A fitted model's guesses.

formula, space group, theory, estimated band gap [eV]
Na2PdIn2O6, C2/m, ML-HSE06 hybrid DFT, 3.40
Sr2Zn31TeS32, Pnma, ML-HSE06 hybrid DFT, 2.88
K2Ba3Sn3O7, P21/c, ML-HSE06 hybrid DFT, 2.58
Zr10Ta3Ru3, P4/mmm, ML-HSE06 hybrid DFT, 0.00
Na2BaMnI6, Pc, ML-HSE06 hybrid DFT, 4.16
TaMn2Sn2B2O12, Cmmm, ML-HSE06 hybrid DFT, 1.41
Al4SnB3SbO15, P3, ML-HSE06 hybrid DFT, 5.17
Na3Cd2OsO6, C2/m, ML-HSE06 hybrid DFT, 2.47